| formula | symmetry | system | method | remark | formation energy with Fermi level at valence band top (charge -1) [eV] |
|---|---|---|---|---|---|
| ordered WSe0.5S1.5 | Pm, No. 6 | As-for-Se substitution, at the defect's most favorable μ limit | ML-r2SCAN+rVV10 with HSE06 band edges | further charges may be stable | 1.0 |
| ordered Sr0.5Ca1.5Ge | Pmc2_1, No. 26 | Al-for-Ge substitution, at the defect's most favorable μ limit | ML-r2SCAN with HSE06 band edges | further charges may be stable | 1.0 |
| GaSc3Te6 | P2_1/m, No. 11 | H in an interstitial position, at the defect's most favorable μ limit | ML-r2SCAN with HSE06 band edges | further charges may be stable | 1.9 |
| BaAg2SnSeS3 | P1, No. 1 | Al-for-Sn substitution, at the defect's most favorable μ limit | ML-r2SCAN+rVV10 with HSE06 band edges | further charges may be stable | 0.3 |
| ZnScInTe3 | Pnma | Li on Zn's site, in the growth that favours it most | ML-r2SCAN with HSE06 band edges | further charges may be stable | 0.3 |
| Ca3Ge2As4 | P2_1/c, No. 14 | H in an interstitial position, at the defect's most favorable μ limit | ML-r2SCAN with HSE06 band edges | further charges may be stable | 2.4 |
| Sr2SnSiP4 | I-4 | P vacancy, in the growth that favours it most | ML-r2SCAN with HSE06 band edges | further charges may be stable | 2.8 |
| Ag2CdGeSe2S2 | C2 | Ag vacancy, in the growth that favours it most | ML-r2SCAN with HSE06 band edges | further charges may be stable | 0.9 |
| CsWAsO6 | Ima2, No. 46 | O vacancy defect, at the defect's most favorable μ limit | ML-r2SCAN with HSE06 band edges | further charges may be stable | 5.4 |
| Sb2Te2S | R-3m, No. 166 | F-for-S substitution, at the defect's most favorable μ limit | ML-r2SCAN+rVV10 with HSE06 band edges | further charges may be stable | 1.6 |
| Pb3PdO5 | P2_1, No. 4 | O vacancy defect, at the defect's most favorable μ limit | ML-r2SCAN with HSE06 band edges | further charges may be stable | 2.6 |
| SrRu2O4 | P2_12_12, No. 18 | N-for-O substitution, at the defect's most favorable μ limit | ML-r2SCAN with HSE06 band edges | further charges may be stable | 2.7 |
| Ba2La(CO3)2F3 | Pbcn, No. 60 | Sn-for-La substitution, at the defect's most favorable μ limit | ML-r2SCAN with HSE06 band edges | further charges may be stable | 4.6 |
| Ba2ZnN2 | I4/mmm, No. 139 | Mg-for-Zn substitution, at the defect's most favorable μ limit | ML-r2SCAN with HSE06 band edges | further charges may be stable | 2.8 |
| GaAl2As3 | Cc | Ga vacancy, in the growth that favours it most | ML-r2SCAN with HSE06 band edges | further charges may be stable | 3.9 |
| Li3SbO4 | P2/c, No. 13 | H in an interstitial position, at the defect's most favorable μ limit | ML-r2SCAN with HSE06 band edges | further charges may be stable | 6.4 |